Properties predicted by machine learning for known or invented materials.

Cu9Sn8 (space group #42) by ML-r²SCAN => ħω_p 5.73 eV
K2BeSn9Te4Se10 (space group #121), (213)-oriented surface by ML-r²SCAN+rVV10 => E_surf 0.30 J/m^2
amorphous Ge14Se86 by ML-r²SCAN+D3 (remark: a learned potential made the glass) => predicted band gap excluding tail states 1.72 eV
α-cristobalite-type SiO2(001) covered by Co(0001) by ML-r²SCAN+rVV10 with HSE06 band edges => n-type SBH 3.40 eV
Pu2ScBe26Ni5 (space group #226), (210)-oriented surface by ML-r²SCAN => E_surf 2.38 J/m^2
PbMoO4 (space group #12), T = 300 K by ML-r²SCAN+U => κ_lat without phonon-isotope scattering 0.94 W m-1 K-1
a-Al2O3–crystalline PtW interface by ML-r²SCAN (remark: a learned potential made the glass; this method failed a lab check) => eWF 4.87 eV
a-ZrO2–Al3Tc interface by ML-r²SCAN (remark: a learned potential made the glass) => work of separation with slabs frozen at the interface geometry 2.04 J/m^2